These calculated values have been blurred a little, so none is exact

Compound	Symmetry	System	Theory	Remark	Result
cubic Sc2O3	Ia-3	one F atom in place of a host O atom and one H atom in an interstitial position on neighbouring sites	approximate HSE06	-	pair binding energy (F_O(+1) + H_i(-1) → F_O–H_i(0)) 0.56 eV
quartz-type GeO2	-	nearest-neighbour configuration of substitutional N on the O site and N substituting for O	approximate HSE06	the host may rearrange around N_O–N_O(+2); the host may rearrange around N_O(+2)	equilibrium binding energy at the host's own trapped hole's level 0.64 eV
ZnTe	F-43m	nearest-neighbour pair of a single Zn vacancy and the Cl_Te substitutional defect	approximate HSE06	the host may rearrange around Cl_Te(-1)	equilibrium binding energy at the conduction band's bottom -0.24 eV
wurtzite GaN	-	C_Ga-Ca_Ga pair	approximate HSE06	-	neutral binding energy 4.06 eV
zinc-blende GaAs	-	Zn atom occupying a Ga site beside C replacing an As atom	approximate HSE06	-	reaction energy gain for C_As(-1) + Zn_Ga(-1) → C_As–Zn_Ga(-2) -0.33 eV
monoclinic ZrO2	-	aluminum atom occupying a zirconium site next to carbon substituting for oxygen	approximate HSE06	-	binding energy for E_F pinned at the conduction band's bottom -0.55 eV
diamond (C)	-	Al_C-As_C complex	approximate HSE06	-	binding energy for E_F pinned at the conduction band's bottom -0.49 eV
diamond cubic Si	-	complex of tin on the silicon site and tellurium on the silicon site	approximate HSE06	-	binding energy with pair and constituents neutral -0.02 eV
zinc-blende InP	F-43m	substitutional oxygen on the phosphorus sublattice paired with substitutional phosphorus on the indium sublattice	approximate HSE06	-	neutral binding energy 1.59 eV
2H-WSe2	P63/mmc	chlorine substituting for selenium next to oxygen substituting for selenium	approximate HSE06	-	binding energy when E_F lies at mid-gap 0.11 eV
4H-SiC	-	one H atom in an interstitial position and the O_C substitutional defect side by side	approximate HSE06	-	binding energy of the pair in charge state +1 2.09 eV
monoclinic HfO2	-	first-neighbour pair formed by an extra F atom between lattice sites and a single S atom replacing O	approximate HSE06	S_O–F_i(+6) can rearrange into a lower defect; S_O–F_i(+6) may not be converged; S_O–F_i can rearrange into a lower defect; S_O(+8) may not be converged; F_i(+1) can rearrange into a lower defect; F_i can rearrange into a lower defect	binding energy when E_F lies at the host's own trapped hole's level 0.91 eV
β-Ga2O3	-	nearest-neighbor pair of titanium replacing a gallium atom and a S_O substitution	approximate HSE06	S_O–Ti_Ga(+5) may not be converged; S_O(+4) may not be converged; the host may rearrange around S_O(+4)	stabilization energy of the pair in S_O(+4) + Ti_Ga(+1) → S_O–Ti_Ga(+5) -1.45 eV
HfSiO4	I41/amd	Si on Hf's site next to a vacancy of Hf	approximate HSE06	-	neutral binding energy 1.68 eV
periclase (MgO)	-	1NN complex of a vacancy on the O sublattice with an empty O lattice site	approximate HSE06	-	binding energy (positive if they attract) (Fermi level at the valence band's top) -1.26 eV
InGaZnO4	P2/m	silicon substituting for gallium beside lithium on the zinc site, an ordered alloy	approximate HSE06	-	binding energy of the pair in charge state +1 0.19 eV
hexagonal La2O3	P-3m1	Al on La's site next to N on O's site	approximate HSE06	N_O(+4) may not be converged	pair binding energy (Al_La(0) + N_O(+4) → Al_La–N_O(+4)) 1.44 eV
α-Al2O3	R-3c	Ge substituting for Al immediately neighbouring a single N atom replacing O	approximate HSE06	-	binding energy with pair and constituents neutral 5.06 eV
B4 ZnO	-	Ag substituting for Zn next to Li at an interstitial site	approximate HSE06	-	pair binding energy at total charge +1 0.3 eV
zinc-blende GaP	-	complex of Mg on the Ga site and Zn substituting for Ga	approximate HSE06	-	binding energy of the neutral pair 0.64 eV
beta-Si3N4	-	C on N's site next to Hf on Si's site	approximate HSE06	-	neutral binding energy -0.4 eV
HfZrO4	Pc	Si at a Hf site beside a La atom occupying a Zr site, an ordered alloy	approximate HSE06	-	binding energy (positive if they attract) (between neutral defects) 0.93 eV
zinc-blende ZnSe	-	N on Se's site next to N on Se's site	approximate HSE06	-	binding energy at E_F = the conduction band's bottom -0.45 eV
2H-MoS2	-	Ta_Mo substitutional defect and the Cl-on-S substitution on neighbouring sites	approximate HSE06	-	binding energy (positive if they attract) (between neutral defects) 1.84 eV